Rh8Pt9SnNi2 (Fmm2)
functional: ML-r2SCAN
plasma frequency: 4.17 eV

PdCa8Ge5 (I-4)
functional: ML-r2SCAN
plasma frequency: 1.80 eV

W2Sr2N5 (Ima2)
functional: ML-r2SCAN
plasma frequency: 1.93 eV

Zn2Rh5La (Immm)
functional: ML-r2SCAN
plasma frequency: 3.80 eV

InGa5Zn (P4/mmm)
functional: ML-r2SCAN
plasma frequency: 9.07 eV

Pd2PtSn (F-43m)
functional: ML-r2SCAN
plasma frequency: 7.29 eV

In25Te21S16 (P63mc)
functional: ML-r2SCAN
plasma frequency: 0.86 eV

Al3Ti2 (Cmcm)
functional: ML-r2SCAN
plasma frequency: 3.17 eV